| Formula | Symmetry | System | Theory | Remark | Result |
|---|---|---|---|---|---|
| W3Bi2O12 | P-421m, No. 113 | - | ML-r²SCAN0 | - | electronic dielectric constant 3.98 |
| Li7SbSeO2 | Cmcm | - | ML-r²SCAN+rVV10 | - | estimated Eg 1.12 eV |
| Sc5Cs5Te6Se4 | Cc, No. 9 | - | ML-HSE06 hybrid DFT | - | heat of formation -1.56 eV/atom |
| La2ScO3 | Immm | (001) surface | an ML model of the study of adsorption in HSE06+D4 (starting from r²SCAN's structures) | - | HSE06-D4 adsorption energy of OH -2.39 eV |
| Pt2Pd3La | Cmmm, No. 65 | - | ML-r2SCAN meta-GGA | - | plasma frequency 4.50 eV |
| Mn2Sm2SrSb4 | I-42d, No. 122 | - | ML-r2SCAN meta-GGA | - | shear modulus 30.4 GPa |
| BaB4O7 | Pmn21, No. 31 | point defect O_i | ML-r²SCAN with HSE06 band edges | further charges may be stable | (0/+1) donor level above the valence band 1.44 eV |
| SnMg2SiN4 | Pmn21, No. 31 | - | ML-r2SCAN meta-GGA | - | static dielectric constant ε0 8.8 |